1. Al2Cd9Li10Mn3Te20 (No. 36): ML-DD-r²SCANH with spin-orbit coupling smallest vertical gap relative to the band gap Eg, both from DD-r2SCANH 0.008 eV
2. anti-PbCl2-type Cs2Se: ML-DD-r²SCANH smallest vertical gap relative to the band gap Eg, both from DD-r2SCANH 0.015 eV